Crystal & Space group & Case & Method & Remark & Result \\
\hline
Ca$_2$Nb$_2$O$_7$ & C2/m & - & ML-r²SCAN & - & electronic permittivity 3.40 \\
La5ZnSiB & I4/mcm & - & ML-r²SCAN & - & mean linear thermal expansion at 300 K 11.3 ppm/K \\
La4Rh3 on diamond(001) & - & - & ML-r²SCAN & - & interface energy 3.42 J/m² \\
BiSb$_7$Tb$_8$Zn$_8$ & C2/c & - & ML-GGA-PBEsol & - & energy of formation -0.73 eV per atom \\
HfSiS/1L GaSe & - & - & ML-r²SCAN+rVV10 & - & unrelaxed work of separation 0.27 J/m² \\
HgO$_8$Tc$_2$ & P-3m1 & - & ML-r²SCAN+rVV10 & - & shear modulus 9.9 GPa \\
Cu$_2$S$_3$Si & Pmc2$_1$ & O on the S site ($\mathrm{O_{S}}$) & ML-HSE & further charges may be stable & transition level above valence band (0/-1) 1.94 eV \\
Ga$_3$MoW$_2$ & P4mm & - & ML-r²SCAN & - & shear modulus 103 GPa \\